Neural-network predictions for real and hypothetical materials (not calculations)

monoclinic LiSbO2 in P2_1/m, #11 was studied in ML-r2SCAN+rVV10, where its shear modulus μ equals 21 GPa. Within ML-r²SCAN, orthorhombic Hf3Sc16Sn9O48 in Ima2, #46 (temperature: 300) is found to have an average LTC at room temperature excluding isotope scattering, from r2SCAN Boltzmann transport calculations of 7 W/m-K. The (100) surface of BaGa3 in Pm-3m was studied in ML-r²SCAN, where its surface energy γ equals 0.4 J m-2. Within an ML model of the study of adsorption in HSE06 (starting from r2SCAN's structures), orthorhombic Gd2GeP (112) in Ima2, #46 is found to have an E_ads(O) from HSE06 of -1.6 eV.